Properties predicted by machine learning for materials that may not exist.

| crystal | space group | method | highest Γ-point LO phonon wavenumber [cm^-1] |
|---|---|---|---|
| Ga5Cu3Ag4Sb2Te3S11 | P21/m, #11 | ML-r²SCAN+rVV10 | 379 |
| Cs2Cd6Te7 | Ama2, #40 | ML-r²SCAN+rVV10 | 175 |